ML estimates for real and hypothetical materials (not calculations)

[ML-r2SCAN] Ba3Zn9Ca2 [Immm, #71]: highest plasma frequency = 3.72 eV
[ML-r2SCAN] RbEuP4O12 [P21]: gap slope with pressure = 38 meV/GPa
[ML-r2SCAN] FrCd2AuS4 [I4/m, #87]: magnetic moment = 0.000 μB per atom
[ML-r2SCAN] amorphous Fe61Nb17Ge12B10 (remark: a learned potential made the glass): mean bond length = 2.609 Å
[ML-r2SCAN shifted to the HSE06 gap] MgZnGeO4 [P4_122, #91]: refractive index at 589 nm (along c) = 1.85
[ML-r2SCAN] Cu2AgSr4Zn [P4/mnc, #128]: interband ε2 (0.5 eV) = 33.6
[ML-r2SCAN] Sr5Ti5Sn [P-6m2, #187]: reflectance (633 nm) = 51.1 %
[ML-r2SCAN] Hf84Y16 metallic glass (remark: a learned potential made the glass): mean coordination = 12.1
[ML-r2SCAN shifted to the HSE06 gap] La3Mg3Al2SbN6 [Pna2_1, #33]: refractive index at 589 nm = 3.15
[ML-r2SCAN+rVV10] LuCdAsSe [Pnma, #62]: transverse sound speed = 2.05 km/s
[ML-r2SCAN] Sc2VCr3Cu9P3 [I4/mmm]: largest atomic moment = 2.83 μB
[ML-r2SCAN] Sc2AlO3N [I4mm, #107]: largest longitudinal g = 26 mV m/N